Estimates for ideal, clean interfaces

Crystal & Method & Remark & Separation work [J/m^2] \\
\hline
I-42d CuGaS$_2$ (110) with a P4/mmm MnIr (112) overlayer & ML-estimated r2SCAN+rVV10 & this method failed a lab check: work of separation & 2.22 \\
Fm-3m Mg$_2$Si (110) with a Pm-3m TiIr$_3$ (100) overlayer & ML-estimated r2SCAN+rVV10 & this method failed a lab check: work of separation & 3.84 \\
P4/mbm YB$_4$ (001) with a Fm-3m Pd (100) overlayer & ML-estimated r2SCAN+rVV10 & - & 3.94 \\
P4/mmm PdHg (110) with a P4$_2$/mnm MoO$_2$ (100) overlayer & ML-estimated r2SCAN+rVV10 & - & 0.83 \\